ML-r2SCAN gives CaAuGaGe<sub>2</sub> (I-4m2, #119) a density of states at the Fermi energy of 0.224 per eV per atom.

ML-r2SCAN gives Sr2Ti4POs (P-3m1) a density of states at the Fermi energy of 0.67 per eV per atom.